Machine-learning estimates, not calculations

- 4H-SiC, Br substituting for C paired with the B_Si substitutional defect at nearest-neighbour distance: estimated HSE06 binding energy (positive if they attract) (B_Si(-1) + Br_C(+1) → B_Si–Br_C(0)) 2.03 eV
- polar orthorhombic HfO2, Ca on the Hf site beside Al on the Hf site: estimated HSE06 binding energy for Al_Hf(-1) + Ca_Hf(0) → Al_Hf–Ca_Hf(-1) 1.24 eV
- hexagonal GaN, nearest-neighbor pair of interstitial manganese and hafnium in place of one gallium atom: surrogate HSE06 binding energy (attraction positive) for Hf_Ga(+1) + Mn_i(0) → Hf_Ga–Mn_i(+1) 0.27 eV